PbBAsS<sub>4</sub> in Pnma was studied in ML-r²SCAN and r²SCAN+rVV10, where its highest longitudinal-optic (LO) polar mode frequency equals 899 cm-1.
MgHf(BO<sub>3</sub>)<sub>2</sub> in P3 was studied in ML-r²SCAN shifted to the HSE06 gap, where its α at 589 nm (direct transitions only) equals 0.0 per μm.